- Ca8NiGa2 in No. 12: ML-r²SCAN elastic tensor component C12 18 GPa
- CaLaCu6Pd2B2 in No. 51: ML-r²SCAN elastic tensor component C12 86 GPa
- Sr3Zn3Ga6Cu28 in P63/mmc: ML-r²SCAN elastic tensor component C12 83 GPa
- Ba2LuNbS6 in No. 225: ML-r²SCAN elastic tensor component C12 34 GPa
- YCa2LaNi in No. 123: ML-r²SCAN elastic tensor component C12 21 GPa
- CaFe2GeSi in No. 107: ML-r²SCAN elastic tensor component C12 53 GPa
- AgSc5S8 in No. 2: ML-r2SCAN+rVV10 elastic tensor component C12 42 GPa
- ScGaBe in Imma: ML-r²SCAN elastic tensor component C12 32 GPa